crystal & theory & remark & ideal work of separation [J m-2] \\
\hline
TiN(100)/Rb₂HgO₂(001) interface & ML-r2SCAN+rVV10 & this method failed a lab check & 0.3 \\